crystal & theory & remark & work of interfacial separation per unit area [J m⁻²] \\
\hline
Au(111)/B-terminated CuAl2-type W$_2$B(001) interface & ML-r2SCAN+rVV10 & this method failed a lab check & 2.6 \\
Au(111)/molybdenum disilicide-type WSi$_2$(110) interface & ML-r2SCAN+rVV10 & this method failed a lab check & 2.5 \\